Machine-learning estimates, not calculations

Compound & Method & Remark & Work of separation [J/m²] \\
\hline
Mo(110) [Im-3m]/NaScO2(10-14) [R-3m] junction & surrogate r2SCAN+rVV10 & this method failed a lab check: work of separation & 0.9 \\
Pm-3n V3Si(110) on I41md TaAs(101) & surrogate r2SCAN+rVV10 & - & 4.49 \\
MoS2(0001) [P63/mmc]/MgPSe3(0001) [R-3] junction & surrogate r2SCAN+rVV10 & - & 0.27 \\
LaCuO3(11-20) [R-3c]/ThNi2(10-11) [P6/mmm] junction & surrogate r2SCAN+rVV10 & - & 4.29 \\
RbLaSe2(0001) [R-3m]/InAs(111)A [F-43m] junction & surrogate r2SCAN+rVV10 & - & 0.23 \\
Pnnm NiSb2(010) on F-43m CdTe(110) & surrogate r2SCAN+rVV10 & this method failed a lab check: work of separation & 0.51 \\
ScPt(110) [Pm-3m]/CsS(010) [Immm] junction & surrogate r2SCAN+rVV10 & this method failed a lab check: work of separation & 1.23 \\
P42/mnm IrO2(110) on Fm-3m Al(110) & surrogate r2SCAN+rVV10 & - & 3.62 \\